# Learned estimates of DFT results for materials that may not exist (not simulated directly)

formula, space group, theory, remark, result
Ti4Ni7Ir4Pd, I-42d, ML-r²SCAN, -, electron-phonon resistivity at 300 K 33.2 μΩ·cm
In0.25Ga0.75As0.625P0.375/Al0.75Ga0.25As0.8125P0.1875 on In0.375Ga0.625P(001), -, ML-HSE06 with spin–orbit coupling, this method failed a lab check, conduction band lineup (Al0.75Ga0.25As0.8125P0.1875 measured from In0.25Ga0.75As0.625P0.375) 0.12 eV
tetragonal intermetallic Ga16Ag24Pd5Pt25, #99, ML-r²SCAN, -, formation energy from the elements -0.36 eV atom⁻¹
tetragonal intermetallic LaRuPt2, #123, ML-r²SCAN, -, bare plasma frequency ω_pl 5.11 eV